In place of calculations or measurements, all entries below give a machine-learned model's estimate of what the named method would yield. Some random noise has been added.

Turning to In on the Si sublattice at the Si(111) face beneath a layer of Mo3Ge (A15) (remark: an idealized interface), the estimated r²SCAN bulk-to-interface segregation energy amounts to -1.39 eV.
Question: For vanadium at an interstitial site located at the Ge(001)/Y5Si3 boundary (remark: an idealized interface), what is the interfacial segregation energy in estimated r²SCAN? Answer: about -2.6 eV.
Result for a substitutional Mg atom at an interface site in the Ti3Pt5/Si(110) stack (remark: an idealized interface), estimated r²SCAN level, interface segregation energy (lowest-energy interface site minus semiconductor bulk site): about -4.0 eV.
If you need the interface segregation energy (lowest-energy interface site minus semiconductor bulk site) for substitutional Bi at the buried interface of a-HfO2-covered Ge(001) (remark: an idealized interface; a learned potential made the glass), estimated r²SCAN gives about -0.2 eV.
Note on an interface between La and Ge(001) containing As on the Ge sublattice (remark: an idealized interface): segregation energy (minimum dopant energy over interface sites minus its energy within the semiconductor) with estimated r²SCAN is about -3.09 eV.
Using estimated r²SCAN, we find that the bulk-to-interface transfer energy (dopant energy at the best interface site minus that in the semiconductor) for Bi on the Ge sublattice at the interface of Ca5Ge3 on Ge(001) (remark: an idealized interface) is -1.5 eV.
Checked the estimated r²SCAN bulk-to-interface transfer energy (dopant energy at the best interface site minus that in the semiconductor) for substitutional As at the Ge(111) face beneath a layer of CoSi2 (remark: an idealized interface) and got about -0.9 eV.
With exchange and correlation described by estimated r²SCAN, the best-site segregation energy (interface minus semiconductor interior) for interstitial Cu at the boundary between Si(110) and a film of La (remark: an idealized interface) is about -2.40 eV.
The value we adopt for the estimated r²SCAN segregation energy (final minus initial energy as the dopant leaves the semiconductor interior for the best interface site) of the Mo interstitial at the interface that Si(001) forms with YCu5 (relaxed from COD 2106139) (remark: an idealized interface) is about -2.2 eV.
Applied to the vanadium interstitial in the interfacial region of CoSi/Si(110) (remark: an idealized interface), estimated r²SCAN gives the interface segregation energy as about -3.25 eV.
We consider a single Mn interstitial in the interfacial region of V4As3/Si(111) (remark: an idealized interface), for which the estimated r²SCAN dopant segregation energy is about -2.3 eV.
Within estimated r²SCAN, the dopant segregation energy (positive if the dopant prefers the semiconductor interior to every interface site) for the Al/Ge(001) interface with As on the Ge sublattice (remark: an idealized interface) comes to -1.7 eV.
The entry for the In-on-Si substitution at the boundary between Si(001) and a film of Bi (remark: an idealized interface) records the estimated r²SCAN interface segregation energy (lowest-energy interface site minus semiconductor bulk site) as -1.5 eV.
